Q: What does ML-r2SCAN with HSE06 band edges give for Nb on Ti's site in TiSn3O8 (space group Immm) (remark: further charges may be stable)?
A: The E(+1/0) - E_VBM is 2.92 eV.

Q: What does ML-HSE give for an arsenic substitutional on selenium in cadmium selenide (CdSe) (space group F4̄3m, No. 216) (remark: further charges may be stable)?
A: The E(+1/0) - E_VBM is 0.19 eV.